Estimated by a model fitted to DFT

SiC (space group F-43m), Mg_Si bound to a nearest-neighbour Si vacancy carrying total charge -1, 3C
functional: surrogate r2SCAN
activation energy for migration: 4.3 eV